Estimates for ideal, clean interfaces

When hexagonal Hf5Si3(0001) on a cubic CuBr(111)A substrate is calculated with ML-estimated r²SCAN+rVV10 (remark: this method failed a lab check: work of separation), the work of separation (WoS) is 2.7 J m⁻².

We ran ML-estimated r²SCAN+rVV10 on cubic LaRh2(111) on a cubic MgAg(111) substrate and found that its work of separation (WoS) is 2.4 J m⁻².

When C40 TaGe2(10-11) on a monoclinic TiO(20-1) substrate is calculated with ML-estimated r²SCAN+rVV10, the work of separation (WoS) is 2.3 J m⁻².

We ran ML-estimated r²SCAN+rVV10 on orthorhombic Cr3C2(001) on a cubic AgCl(100) substrate (remark: this method failed a lab check: work of separation) and found that its work of separation (WoS) is 1.6 J m⁻².